Estimates, from a fitted model

# ML-estimated Debye θ [K]
intermetallic Co₂Bi, 225
intermetallic TiMn, 434
KDyTc₀.₁S₁.₉O₈, 342
BaSiGe, 282
BaFe₂S₄ (barium iron sulfide), 235
Ag12Sb4S13, 127
intermetallic TiGaZrAu, 290
NdGe₂Fe₃, 360
intermetallic Er₁₁Ga₉Pt₄, 259
YTa4.5V1.5Sn6 [P6/mmm], 324
ZnZrFe₂Sb₂ (zinc zirconium iron antimonide) [I-42d], 307
TlBrO₃ [R3m], 178
intermetallic In₀.₀₈Hg₀.₉₂, 81.9
In₀.₉N₀.₁B, 349
KYSe₂ (potassium yttrium selenide) [R-3m], 256
intermetallic NaBi₂, 123
CuH₃CPO₄, 363
HoCu4Ag, 274
Ta₇Fe₃S₈ (tantalum iron sulfide), 298
ordered Ba₀.₅Ca₀.₅O, 391
LaRh3O [Pm-3m], 271
Er3Gd, 180
LaFePS, 343
Na₂ReO₄ (sodium rhenium oxide), 319
intermetallic Ni₀.₂₂Rh₁.₇₈, 445
SrSb₅ (strontium antimonide), 172
MnNi₁.₇₁Rh₀.₀₄Sb (manganese nickel rhodium antimonide), 248
Gd₂MgSi₂ (gadolinium magnesium silicide), 349
intermetallic YRe₂, 262
Eu8C4Br9Sb7, 156
intermetallic Hf₀.₀₅Mo₀.₉₅, 430
Ba₂InSb₀.₀₃Nb₀.₉₇Mo₀.₀₂O₆.₀₆ [Fm-3m], 456